Formula & Method & Remark & Formation energy [eV per atom] \\
\hline
amorphous Si–C–N–H (30 at.% Si, 6 at.% C, 46 at.% N and 18 at.% H, density 2.765 g/cm³) & ML-r2SCAN+rVV10 & a learned potential made the glass & -0.81 \\
amorphous Ga$_{18}$Ge$_{25}$Se$_{57}$ & ML-r2SCAN+rVV10 & a learned potential made the glass & -0.34 \\
amorphous In$_{0.45}$Ge$_{0.24}$Sn$_{0.17}$Si$_{0.14}$O$_{1.775}$ & ML-r2SCAN+rVV10 & a learned potential made the glass & -1.93 \\
amorphous SiBLuO$_x$N$_y$ (Si:B:Lu = 61:20:19, O:N = 84:16) & ML-r2SCAN+rVV10 & a learned potential made the glass & -2.68 \\
amorphous Ge$_{25}$S$_{24}$Se$_{51}$ & ML-r2SCAN+rVV10 & a learned potential made the glass & -0.18 \\
amorphous Al$_{0.53}$Zr$_{0.29}$Si$_{0.18}$O$_{1.735}$ & ML-r2SCAN+rVV10 & a learned potential made the glass & -3.29 \\
amorphous La47Fe29Si24 oxide & ML-r2SCAN+rVV10 & a learned potential made the glass & -3.22 \\
amorphous C94Si4Mg2 at 3.338 g/cm³ & ML-r2SCAN+rVV10 & a learned potential made the glass & 0.57 \\